Compound; Symmetry; System; Theory; Remark; Result
P63/mmc TaS2(0001) on P-3m1 SrMg2N2(0001); -; -; ML-r2SCAN+rVV10 with HSE06 band edges; this method failed a lab check; Schottky barrier Φ_n 2.4 eV
Pt4Si; No. 3; -; ML-r2SCAN; -; bulk modulus K 231 GPa
amorphous Ge49La26Al25 oxynitride with 14% N; -; -; ML-r2SCAN with HSE06's shift; "a learned potential made the glass; this method failed a lab check"; estimated E_Tauc 4.4 eV
S5Ru2O9Cl2; No. 119; -; ML-r2SCAN; -; bulk modulus K 24 GPa
amorphous Zr40Ba35Hf21Al4 oxide; -; -; ML-r2SCAN with HSE06's shift; "a learned potential made the glass; this method failed a lab check"; estimated E_Tauc 5.3 eV
Ga35RuN36; Cm, monoclinic; substitutional dysprosium impurity at the ruthenium site; ML-r2SCAN with HSE06 band edges; "further charges may be stable; 4f levels left out"; (+1/0) level relative to the valence band maximum 0.7 eV
InAlAs (In fraction 0.5)/In0.375Al0.625As0.75P0.25 heterostructure, (001) orientation, at the in-plane lattice constant of InP; -; -; ML-HSE06+SOC; this method failed a lab check; CBM of the second layer relative to the first layer 0.3 eV
SrTiO3; No. 221; (310)-oriented surface; ML-r2SCAN+rVV10; -; surface energy γ 1.5 J/m^2
Co(0001) on CaWO4(001) (scheelite structure); -; -; ML-r2SCAN+rVV10 with HSE06 band edges; -; Schottky barrier Φ_n 1.4 eV
TlAlTeS3; No. 11; v_S center; ML-HSE06; further charges may be stable; (+1/0) level relative to the valence band maximum 0.3 eV
Sr2YSnN3; No. 121; -; ML-HSE06; -; ε_∞ 7.3
Ca4PtZn3; No. 25; -; ML-r2SCAN; -; formation energy from the elements -0.5 eV atom⁻¹
Pmmn TaNi3(100) on I4/mmm Ca4As2O(101), fit 3; -; -; ML-r2SCAN+rVV10 with HSE06 band edges; this method failed a lab check; Schottky barrier Φ_n 0.6 eV
HfSnO4; No. 15; -; ML-HSE06; -; ε_∞ 4.2
Zn7PdIn16O32; No. 215; (111)-oriented surface; ML-r2SCAN; -; ionisation energy 5.2 eV
amorphous As44Ge17Te39; -; -; ML-r2SCAN with HSE06's shift; "a learned potential made the glass; this method failed a lab check"; estimated E_Tauc 0.7 eV
SrTiC3O9; P-6c2; -; ML-HSE06; -; ε_∞ 2.9
Ti5Ge3/InAlP2(001) metal-semiconductor junction; -; -; ML-r2SCAN; -; interfacial energy 0.0 J/m^2
K3Lu(NbO4)2; No. 147; neutral v_Nb center, in the niobium-rich limit; ML-r2SCAN; -; formation energy E_f 13.5 eV
Hf in the Cu matrix (T = 850 K); -; -; ML-r2SCAN; -; ΔG_seg (bulk → GB) -0.8 eV
KBa16Cu15O24; No. 8; -; ML-r2SCAN; -; electron effective mass 1.3 m_e
MnBiS; No. 166; -; ML-r2SCAN; -; estimated E_g 0.0 eV
amorphous (TiO2)0.66(PbO)0.34; -; -; ML-r2SCAN with HSE06's shift; "a learned potential made the glass; this method failed a lab check"; estimated E_Tauc 3.6 eV
a-La0.7Ti0.3ON0.43 deposited on 1L-WS2; -; -; ML-r2SCAN with hybrid band edges; "a learned potential made the glass; this method failed a lab check"; CBM of the insulator relative to the semiconductor 2.5 eV